Machine-learning estimates, not calculations

estimated HSE06 predicts that the first-neighbour pair formed by Ca occupying one Zr site and Al at a site normally held by Si in zircon, ZrSiO4 has a binding energy of the pair in charge state -3 of -0.77 eV.

ML-estimated HSE06 gives N on O's site next to S on O's site in wurtzite ZnO [P63mc] a Fermi-level-dependent binding energy at the conduction band's bottom of -0.02 eV.

surrogate HSE06 gives the As_Hf substitutional defect next to the Li_i defect in monoclinic HfO2 a binding energy (positive if they attract) (As_Hf(+1) + Li_i(+1) → As_Hf–Li_i(+2)) of 0.25 eV.

ML-estimated HSE06 predicts that P on Zn's site next to Ti on Ga's site in InGaZnO4 [P2/m] (an ordered alloy) has an equilibrium binding energy at mid-gap of -0.69 eV.

ML-HSE06 predicts that interstitial Ni beside Cu replacing a Ga atom in zinc-blende GaAs has an energy released by the reaction Cu_Ga(-1) + Ni_i(0) → Cu_Ga–Ni_i(-1) of 0.74 eV.

ML-predicted HSE06 predicts that W occupying one In site directly beside interstitial Li in bixbyite In2O3 has a binding energy for all-neutral constituents of -0.61 eV.

ML-estimated HSE06 predicts that Y at a site normally held by Al in the first coordination shell of Zr at a site normally held by Al in rhombohedral LaAlO3 has an equilibrium binding energy at the conduction band's bottom of 0.05 eV.

surrogate HSE06 predicts that the nearest-neighbour pair of the Mg-on-Ga substitution and a single C atom replacing Ga in β-Ga2O3 has a binding energy of the complex formed via C_Ga(+1) + Mg_Ga(0) → C_Ga–Mg_Ga(+1) of 0.91 eV.

ML-estimated HSE06 predicts that the Ag_Si-Se_Si complex in diamond cubic Si has an energy lowering upon pairing, Ag_Si(0) + Se_Si(+1) → Ag_Si–Se_Si(+1) of 1.76 eV.

ML-predicted HSE06 predicts that a Ti atom occupying a Ga site beside a Ga_Sb substitution in zinc-blende GaSb [F-43m] has a charge-conserving binding energy for Ga_Sb(-1) + Ti_Ga(+1) → Ga_Sb–Ti_Ga(0) of 0.56 eV.

surrogate HSE06 gives calcium replacing a silicon atom paired with a magnesium atom occupying a silicon site in α-quartz SiO2 a binding energy associated with Ca_Si(-1) + Mg_Si(-1) → Ca_Si–Mg_Si(-2) of 1.51 eV.

estimated HSE06 predicts that the Ta_Sr-Te_O pair in tetragonal SrTiO3 has an energy gain upon Ta_Sr(+3) + Te_O(+4) → Ta_Sr–Te_O(+7) of -0.01 eV.

surrogate HSE06 predicts that the Al_Ge-Ni_i pair in germanium has an equilibrium binding energy at mid-gap of 0.18 eV.

ML-estimated HSE06 predicts that Al on Si's site next to Cd on Si's site in beta-Si3N4 [P63/m] has an association energy for Al_Si(0) + Cd_Si(0) → Al_Si–Cd_Si(0) of 0.41 eV.

surrogate HSE06 predicts that Se occupying one S site as a nearest neighbour of As substituting for Zn in zinc-blende ZnS has a binding energy, neutral complex from neutral partners of 0.35 eV.

estimated HSE06 gives Cd on In's site next to Fe on In's site in zinc-blende InP [F-43m] a binding energy of the complex formed via Cd_In(-1) + Fe_In(-1) → Cd_In–Fe_In(-2) of -0.31 eV.

surrogate HSE06 gives Ca in place of one Y atom beside a B_Y substitution in cubic Y2O3 an association energy for B_Y(+1) + Ca_Y(-1) → B_Y–Ca_Y(0) of 0.55 eV.

ML-estimated HSE06 gives a single Cl atom replacing N as a nearest neighbour of the Y-on-Al substitution in wurtzite AlN a binding energy (positive if they attract) (Cl_N(0) + Y_Al(0) → Cl_N–Y_Al(0)) of 0.4 eV.

estimated HSE06 predicts that a Be atom at an interstitial site next to interstitial Ni in C [Fd-3m] has a reaction energy gain for Be_i(+1) + Ni_i(0) → Be_i–Ni_i(+1) of 0.84 eV.

surrogate HSE06 gives a copper interstitial beside scandium substituting for titanium in anatase TiO2 a pair binding energy for a Fermi level at the host's own trapped hole's level of 0.05 eV.

ML-estimated HSE06 gives a nearest-neighbor pair of Ta substituting for Sn and Ge on the Sn site in tetragonal rutile SnO2 a neutral complex dissociation energy of 0.07 eV.

surrogate HSE06 gives Cl on O's site next to S on O's site in θ-Al2O3 a binding energy (positive if they attract) (Cl_O(+1) + S_O(+2) → Cl_O–S_O(+3)) of -0.41 eV.

ML-predicted HSE06 predicts that P replacing a Hf atom beside K replacing a Hf atom in hafnon (HfSiO4) has a charge-neutral pair binding energy of 5.54 eV.

surrogate HSE06 gives Zr in place of one B atom next to a Co atom at an interstitial site in zinc-blende BAs a charge-neutral pair binding energy of 0.41 eV.

estimated HSE06 gives a complex of substitutional Al on the Zr sublattice and P substituting for Zr in HfZrO4 [Pc] (an ordered alloy) a fixed-charge binding energy for Al_Zr(0) + P_Zr(+2) → Al_Zr–P_Zr(+2) of 0.58 eV.

estimated HSE06 predicts that La on Mg's site next to N on O's site in MgO [Fm-3m] has a binding energy evaluated at mid-gap of 0.66 eV.

ML-estimated HSE06 gives interstitial K in the first coordination shell of the Cr interstitial in bulk 2H-MoS2 a fixed-charge binding energy (q = +3) of -0.62 eV.

ML-estimated HSE06 predicts that P on B's site next to Sc on B's site in BN [F-43m] has a binding energy when E_F lies at the valence band's top of 0.15 eV.

surrogate HSE06 predicts that a complex of a Cl atom occupying a C site and Ti replacing a C atom in 4H-SiC has a binding energy associated with Cl_C(0) + Ti_C(0) → Cl_C–Ti_C(0) of 0.56 eV.

ML-estimated HSE06 gives a nearest-neighbor pair of interstitial Cl and As in place of one N atom in wurtzite GaN [P63mc] a binding energy (positive if they attract) (As_N(+1) + Cl_i(+1) → As_N–Cl_i(+2)) of 0.07 eV.

estimated HSE06 predicts that a complex of Be replacing a Zr atom and a Mg atom occupying a Zr site in monoclinic ZrO2 [P21/c] has a E_B (neutral) of 1.4 eV.

surrogate HSE06 gives Be at an In site paired with a Co_i interstitial in In0.5Ga0.5As, with In and Ga in alternate (001) planes (the real alloy is mostly random) an equilibrium binding energy at the conduction band's bottom of 0.52 eV.